Machine-learning estimates, not calculations

With ML-estimated HSE06, we obtain for the Zr_La substitutional defect and Ca on the La sublattice on neighbouring sites in rhombohedral LaAlO3 an energy lowering upon pairing, Ca_La(-1) + Zr_La(+1) → Ca_La–Zr_La(0) of 0.22 eV.

Calculations on Sn in place of one Ga atom paired with Te substituting for O in beta-Ga2O3 with surrogate HSE06 yield a binding energy (positive if they attract) (Sn_Ga(+1) + Te_O(0) → Sn_Ga–Te_O(+1)) of -0.12 eV.

With estimated HSE06, we obtain for Ta at a site normally held by Zn paired with Al substituting for Zn at nearest-neighbour distance in zinc-blende ZnS a pair binding energy (Al_Zn(+1) + Ta_Zn(+1) → Al_Zn–Ta_Zn(+2)) of -0.32 eV.

Calculations on W at a Hf site beside a Ta_Hf substitution in monoclinic HfO2 (space group P21/c) with ML-estimated HSE06 yield a binding energy (positive if they attract) (Ta_Hf(+1) + W_Hf(0) → Ta_Hf–W_Hf(+1)) of 0.06 eV.

With ML-predicted HSE06, we obtain for Sr on Ga's site next to Ti on Ga's site in zinc-blende GaP a neutral-state association energy of 1.39 eV.

With ML-HSE06, we obtain for Ga on Si's site next to P on Si's site in β-Si3N4 a binding energy (positive if they attract) (between neutral defects) of 4.95 eV.

Calculations on N at a Si site beside Ag on the Si site in c-Si with estimated HSE06 yield a complex binding energy, Ag_Si(0) + N_Si(0) → Ag_Si–N_Si(0) of 1.88 eV.

Calculations on the Ba_Si-F_i pair in sinoite (Si2N2O) with ML-estimated HSE06 yield a binding energy of the neutral pair of 2.3 eV.